Q: What does ML-r²SCAN give for Ir2Cu2Sb (No. 194)?
A: The predicted SOC-corrected band gap is 0.0 eV.

Q: What does ML-r²SCAN give for CaPd2As (Pnma)?
A: The resistivity–mean free path product along the worst axis is 47 ×10⁻¹⁶ Ω m².

Q: What does ML-r²SCAN+U give for Li2TiMn3V2O11 (No. 10)?
A: The elastic tensor component C44 is 50 GPa.

Task: estimate the ML-r²SCAN+rVV10 shifted to the HSE06 gap result for Rb3VTe4 (No. 217).
Answer: photon energy at which the direct absorption coefficient reaches 1 μm⁻¹ 1.3 eV